Estimated by a model fitted to DFT

{"compound": "ErMg(100) [Pm-3m] deposited on Ta2B(101) [I4/mcm]", "method": "ML-predicted r2SCAN+rVV10", "work of separation (WoS) [J/m²]": 3.39}